Estimated by a model fitted to DFT

1. monoclinic HfO2, nearest-neighbor pair of a Na_i interstitial and substitutional Mg on the Hf sublattice: estimated HSE06 energy gain upon Mg_Hf(0) + Na_i(+1) → Mg_Hf–Na_i(+1) 0.57 eV
2. α-Al2O3 (R-3c), complex of the O_i defect and one Zn atom in place of a host Al atom at nearest-neighbour separation: ML-HSE06 binding energy (positive if they attract) (between neutral defects) 1.16 eV
3. 3C-SiC, Pd on Si's site next to interstitial Fe: ML-HSE06 (remark: shallow levels aren't counted) energy of the +1/0 transition above the valence band top 0.88 eV